Estimates from a network trained on simulations (not first-principles results)

Crystal	Symmetry	Case	Theory	Remark	Result
1L PdSe<sub>2</sub>/Cu(100) interface	-	-	ML-r2SCAN+rVV10 with HSE06 band edges	this method failed a lab check	n-type Schottky barrier 0.9 eV
La<sub>3</sub>Mg<sub>5</sub>B<sub>2</sub>	P4/mbm	neutral La vacancy defect, at the La-rich extreme	ML-DFT-r2SCAN	-	E<sub>f</sub> 2.1 eV
La<sub>3</sub>Rh<sub>4</sub>Y<sub>4</sub>	Immm	Y_Rh + Rh_Y antisite pair, charge: 0	ML-DFT-r2SCAN	-	ΔE for site exchange of a nearby atom pair 2.2 eV
potassium lanthanum sulfide (KLaS<sub>2</sub>)	R-3m	La-site Zr	ML-DFT-HSE06	further charges may be stable	acceptor level (0/-) above E<sub>v</sub> 3.4 eV
Fm-3m KH(100) on P4/nmm ThOTe(001)	-	-	ML-r2SCAN+rVV10 with HSE06 band edges	-	VBO (KH relative to ThOTe) 0.3 eV
bilayer of Mg<sub>2</sub>Tl<sub>2</sub>Se<sub>5</sub>	-	-	ML-r2SCAN+rVV10	this method failed a lab check	work of separation W<sub>sep</sub> 0.28 J/m²
Os(0001)–lithiophosphate-structured Li<sub>3</sub>PO<sub>4</sub>(010) interface	-	-	ML-r2SCAN+rVV10 with HSE06 band edges	-	n-type Schottky barrier 4.3 eV
amorphous Zr57Hf22Al21 oxide	-	-	ML-r2SCAN+rVV10	a learned potential made the glass	Young's modulus of elasticity 145 GPa
a-(Si<sub>0.36</sub>Ti<sub>0.26</sub>Zr<sub>0.19</sub>Ge<sub>0.19</sub>)O<sub>2</sub>	-	-	ML-r2SCAN with HSE06's shift	a learned potential made the glass; this method failed a lab check	predicted Tauc optical gap 4.6 eV
amorphous La34Al30Si22Ti14 oxide	-	-	ML-DFT-r2SCAN	a learned potential made the glass	predicted gap with tail states 3.7 eV
Cmce CoGe2(110) on P-3m1 CaCd2P2(0001)	-	-	ML-r2SCAN+rVV10 with HSE06 band edges	this method failed a lab check	n-type Schottky barrier 1.0 eV
Ta3Sb on InAs(110)	-	-	ML-r2SCAN with HSE06 band edges	this method failed a lab check	n-type Schottky barrier -0.4 eV
Yb<sub>3</sub>Ga<sub>4</sub>Ge<sub>6</sub>	C2/m	-	ML-DFT-r2SCAN	-	formation energy per atom -0.5 eV per atom
SnSeS	P3m1	Sn-site Cr	ML-DFT-HSE06	further charges may be stable	acceptor level (0/-) above E<sub>v</sub> 0.9 eV
Rb<sub>2</sub>Pd<sub>2</sub>S<sub>3</sub> (011)	Fmmm	from the bulk band edges	ML-r2SCAN+rVV10	-	valence band maximum below the vacuum level 3.8 eV
AlRhSn	P6<sub>3</sub>mc	neutral Rh vacancy defect, at the Rh-rich extreme	ML-DFT-r2SCAN	-	E<sub>f</sub> 2.2 eV
amorphous molybdenum-boron-phosphorus (55 at.% Mo, 38 at.% B and 7 at.% P)	-	-	ML-DFT-r2SCAN	a learned potential made the glass	formation energy relative to the pure elements -0.1 eV per atom
Bi<sub>4</sub>In<sub>2</sub>S<sub>9</sub>	P-3c1	Bi-site vanadium	ML-DFT-HSE06	further charges may be stable	acceptor level (0/-) above E<sub>v</sub> 0.9 eV
Pr<sub>3</sub>Cu<sub>4</sub>Si<sub>4</sub>	R-3m	-	ML-DFT-r2SCAN	-	formation energy per atom -0.6 eV per atom
HfC–6H-SiC(0001) interface	-	-	ML-r2SCAN with HSE06 band edges	this method failed a lab check	n-type Schottky barrier 1.1 eV
CsRbNaP	R-3	Na-site Ca	ML-r2SCAN+rVV10 with HSE06 band edges	further charges may be stable	donor level (+/0) above E<sub>v</sub> 1.2 eV
PtIn<sub>2</sub>–GaN(10-10) interface	-	-	ML-DFT-r2SCAN	-	interfacial energy per unit area (γ<sub>int</sub>) 1.8 J/m²
GaAs/Al0.125Ga0.875As0.9375Sb0.0625 on InP(001)	-	-	ML-HSE06 + SOC	this method failed a lab check	VBO (GaAs relative to Al<sub>0.125</sub>Ga<sub>0.875</sub>As<sub>0.9375</sub>Sb<sub>0.0625</sub>) 0.0 eV
amorphous Si63Ni37 oxynitride with 48% N	-	-	ML-r2SCAN+rVV10	a learned potential made the glass	density 3.4 g/cm^3